Estimated by a model fitted to DFT

{"compound": "CaF2", "space_group": "Fm-3m", "system": "Ge migration by the interstitial mechanism, fluorite-type, charge +2", "method": "estimated HSE06", "diffusion barrier [eV]": 1.72}
{"compound": "Ge-I", "system": "Cl on Ge's site next to interstitial H", "method": "ML-HSE06", "neutral-state association energy [eV]": 2.22}
{"compound": "β-Ga2O3", "system": "Se on O's site next to interstitial Na", "method": "ML-HSE06", "complex binding energy, Se_O(+2) + Na_i(+1) → Se_O–Na_i(+3) [eV]": -0.48}
{"compound": "monoclinic HfO2", "system": "substitutional Si on the O site as a nearest neighbour of one N atom in an interstitial position", "method": "surrogate HSE06", "complex binding energy for total charge +1 [eV]": 3.79}
{"compound": "zinc-blende GaAs", "system": "Sb_Ga substitutional defect directly beside Lu at a site normally held by Ga", "method": "estimated HSE06", "energy released by the reaction Lu_Ga(0) + Sb_Ga(+2) → Lu_Ga–Sb_Ga(+2) [eV]": 0}
{"compound": "wurtzite AlN", "system": "N interstitial beside Sb on the Al site", "method": "ML-HSE06", "remark": "shallow levels aren't counted", "ε(+2/+1) above the valence band maximum [eV]": 1}
{"compound": "MgO", "system": "+1 state of I substituting O and migrating via a O vacancy, rock-salt", "method": "estimated r2SCAN", "migration energy [eV]": 4.63}
{"compound": "silicon", "system": "-1 state of Fe(Si) diffusing via V(Si)", "method": "ML-predicted HSE06", "rate-limiting migration barrier [eV]": 1.38}
{"compound": "hafnon, HfSiO4", "system": "N_i in charge state -1", "method": "surrogate r2SCAN", "rate-limiting migration barrier [eV]": 1.18}
{"compound": "zinc-blende SiGe", "system": "1NN complex of Bi on the Ge sublattice with the Si monovacancy, an ordered alloy", "method": "surrogate HSE06", "binding energy (positive if they attract) (Bi_Ge(+1) + v_Si(-3) → Bi_Ge–v_Si(-2)) [eV]": 1.85}
{"compound": "rock-salt TaC", "system": "F_Ta with a neighbouring V_Ta", "method": "ML-r2SCAN", "migration enthalpy [eV]": 4.48}
{"compound": "alpha-Al2O3", "space_group": "R-3c", "system": "Mn substituting for Al next to Si occupying one Al site", "method": "surrogate HSE06", "defect-pair binding energy for Mn_Al(-1) + Si_Al(-1) → Mn_Al–Si_Al(-2) [eV]": 0.34}
{"compound": "wurtzite GaN", "system": "complex of Sb substituting for Ga and interstitial F", "method": "ML-predicted HSE06", "neutral-state association energy [eV]": 3.58}
{"compound": "rutile SnO2", "system": "Sb substituting for Sn beside P at an O site", "method": "ML-estimated HSE06", "remark": "shallow levels aren't counted", "ε(+1/0) referenced to the valence band edge [eV]": 1.74}
{"compound": "rhombohedral LaAlO3", "system": "complex of Ge substituting for Al and N replacing an O atom", "method": "ML-estimated HSE06", "binding energy of the +1 complex [eV]": 0.24}
{"compound": "monoclinic ZrO2", "system": "1NN complex of P occupying one O site with the Nb-on-Zr substitution", "method": "ML-predicted HSE06", "defect-pair binding energy for Nb_Zr(-1) + P_O(-1) → Nb_Zr–P_O(-2) [eV]": 0.18}